Estimates for ideal, clean interfaces

ML-r2SCAN+rVV10 run on SrTl(111) [Pm-3m] on AlF3(0001) [R-3c] (remark: this method failed a lab check: work of separation) finished: work of separation (WoS) = 1.6 J m-2
ML-r2SCAN+rVV10 run on ScPt3(111) [Pm-3m] on InGaO3(0001) [P63/mmc] (remark: this method failed a lab check: work of separation) finished: work of separation (WoS) = 2 J m-2
ML-r2SCAN+rVV10 run on Ir3Si4(100) [Pnma] on Y2C(0001) [R-3m] finished: work of separation (WoS) = 3.1 J m-2
ML-r2SCAN+rVV10 run on Au(110) [Fm-3m] on HoRh(110) [Pm-3m] finished: work of separation (WoS) = 3 J m-2
ML-r2SCAN+rVV10 run on MgB2(10-10) [P6/mmm] on GaGeTe(0001) [R-3m] (remark: this method failed a lab check: work of separation) finished: work of separation (WoS) = 0.7 J m-2
ML-r2SCAN+rVV10 run on ScNiSb(110) [F-43m] on BaF2(110) [Fm-3m] finished: work of separation (WoS) = 1 J m-2
ML-r2SCAN+rVV10 run on TaRu(101) [P4/mmm] on LuVO4(100) [I41/amd] (remark: this method failed a lab check: work of separation) finished: work of separation (WoS) = 1.8 J m-2
ML-r2SCAN+rVV10 run on rock salt-structured HfC(001)–Ba(110) interface (remark: this method has passed no lab check, and failed one on pairs that react) finished: interfacial cleavage energy = 1.3 J m-2